A fitted model's guesses for known or invented materials.

ML-r2SCAN+rVV10 with HSE06 band edges predicts that Co2MnSi(111) (Fm-3m) on a MgV2O6(201) (C2/m) substrate (remark: this method failed a lab check) has a φBn of 0.56 eV.
ML-r2SCAN+rVV10 with HSE06 band edges predicts that LaPt2(110) (Fd-3m) on a SrTiO3(110) (Pm-3m) substrate (remark: this method failed a lab check) has a φBn of 0.16 eV.